Surrogate-model predictions

With estimated HSE06, we obtain for interstitial Be [+2] in Sc2O3 in Ia-3 (bixbyite) a migration barrier of 1.85 eV.
Calculations on a magnesium atom occupying a tungsten site beside a C_Se substitution in bulk 2H-WSe2 with estimated HSE06 yield a charge-conserving binding energy for C_Se(0) + Mg_W(0) + h⁺ → C_Se–Mg_W(+1) of 1 eV.
With estimated r2SCAN, we obtain for C in interstitial configuration [+2] in SnO2 (rutile) an activation energy for migration of 1.32 eV.
Calculations on a complex of lutetium substituting for silicon and titanium at a silicon site in beta-Si3N4 in P63/m with ML-HSE06 yield an energy gain upon Lu_Si(-1) + Ti_Si(-2) → Lu_Si–Ti_Si(-3) of -0.85 eV.
With estimated HSE06, we obtain for a nearest-neighbor pair of a Zn_Al substitution and substitutional tin on the aluminum sublattice in wurtzite AlN in P63mc a binding energy (positive if they attract) (Fermi level at mid-gap) of 0.59 eV.
Calculations on Ag on Al's site next to a vacancy of O in alpha-Al2O3 in R-3c with surrogate HSE06 (remark: shallow levels aren't counted) yield a 0/-1 thermodynamic level (from VBM) of 4.27 eV.
Calculations on Mn(i)(+3) in Si in Fd-3m (diamond-cubic) with ML-r2SCAN yield an activation energy for migration of 0.86 eV.
Calculations on P in interstitial configuration in the +5 charge state in 3C-SiC with ML-predicted r2SCAN yield a diffusion barrier of 3.8 eV.